Estimated by a model fitted to DFT

Calculations on I-4 Ti3Ge(110) on I41/amd ZrSiO4(110) with surrogate r²SCAN+rVV10 (remark: this method failed a lab check: work of separation) yield a work of separation of 1.42 J m⁻².
With surrogate r²SCAN+rVV10, we obtain for the hexagonal cobalt(10-10)/cubic ruthenium monosilicide (100) interface (remark: this method failed a lab check: work of separation) a work of separation of 3.58 J m⁻².
With surrogate r²SCAN+rVV10, we obtain for the orthorhombic AlO2H(100)/monoclinic neodymium diselenide (100) interface a work of separation of 0.62 J m⁻².
With surrogate r²SCAN+rVV10, we obtain for Fm-3m LuN(100) on Fm-3m LaN(100) a work of separation of 0.87 J m⁻².
Calculations on the rhombohedral arsenic(0001)/fluorite-type PtIn2(111) interface with surrogate r²SCAN+rVV10 yield a work of separation of 0.76 J m⁻².
With surrogate r²SCAN+rVV10, we obtain for Pm-3m Ni3Ge(111) on Im-3m Li(111) a work of separation of 2.15 J m⁻².
Calculations on the orthorhombic iridium monosilicide (010)/zinc-blende aluminum antimonide (110) interface with surrogate r²SCAN+rVV10 (remark: this method failed a lab check: work of separation) yield a work of separation of 1.98 J m⁻².
Calculations on Pm-3m FeNi3(100) on F-43m YNiSb(110) with surrogate r²SCAN+rVV10 (remark: this method failed a lab check: work of separation) yield a work of separation of 3.14 J m⁻².
Calculations on I4/mmm MoSi2(110) on F-43m AlP(110) with surrogate r²SCAN+rVV10 (remark: this method failed a lab check: work of separation) yield a work of separation of 1.67 J m⁻².
Calculations on the B2 TiRe(110)/tetragonal magnesium fluoride (110) interface with surrogate r²SCAN+rVV10 (remark: this method failed a lab check: work of separation) yield a work of separation of 0.8 J m⁻².
With surrogate r²SCAN+rVV10, we obtain for the body-centered tetragonal indium(101)/rhombohedral barium titanate (11-20) interface (remark: this method failed a lab check: work of separation) a work of separation of 0.68 J m⁻².
Calculations on the hexagonal Ti2InN(0001)/orthorhombic Ta5B6(010) interface with surrogate r²SCAN+rVV10 yield a work of separation of 5.91 J m⁻².
Calculations on titanium(0001)/lithium niobate-type lithium niobate (11−20) with surrogate r²SCAN+rVV10 (remark: this method failed a lab check: a work of adhesion's change between two substrates) yield a work of separation of 3.55 J m⁻².
Calculations on the orthorhombic TiP2S6(110)/orthorhombic silver thioarsenate (110) interface with surrogate r²SCAN+rVV10 yield a work of separation of 0.29 J m⁻².
Calculations on the fcc gold(110)/rhombohedral nickel carbide (01-12) interface with surrogate r²SCAN+rVV10 yield a work of separation of 3.24 J m⁻².
With surrogate r²SCAN+rVV10, we obtain for P42/n Zr3Si(110) on P63/mmc Ta2AlC(0001) a work of separation of 4.56 J m⁻².
With surrogate r²SCAN+rVV10, we obtain for the fcc gold(100)/C15 YRh2(100) interface a work of separation of 3.6 J m⁻².
With surrogate r²SCAN+rVV10, we obtain for the cubic lanthanum aluminate (100)/orthorhombic cobalt sulfarsenide (010) interface a work of separation of 1.2 J m⁻².
With surrogate r²SCAN+rVV10, we obtain for the trigonal dititanium oxide (10-10)/bcc sodium(110) interface a work of separation of 1.23 J m⁻².
With surrogate r²SCAN+rVV10, we obtain for zinc(0001)/wurtzite-type gallium nitride (10−10) (remark: this method failed its lab check) a work of separation of 1.32 J m⁻².
With surrogate r²SCAN+rVV10, we obtain for Fe(110) on Ca-ended CaSnO3(010) (orthorhombic perovskite structure) (remark: this method failed a lab check: a work of adhesion's change between two substrates) a work of separation of 1.18 J m⁻².
With surrogate r²SCAN+rVV10, we obtain for P63/mcm Ta5N6(0001) on Im-3m W(110) a work of separation of 2.96 J m⁻².
With surrogate r²SCAN+rVV10, we obtain for the hexagonal palladium monotelluride (10-10)/rock-salt holmium nitride (100) interface (remark: this method failed a lab check: work of separation) a work of separation of 0.78 J m⁻².
Calculations on the orthorhombic dicobalt silicide (001)/hexagonal niobium nitride (10-10) interface with surrogate r²SCAN+rVV10 yield a work of separation of 2.24 J m⁻².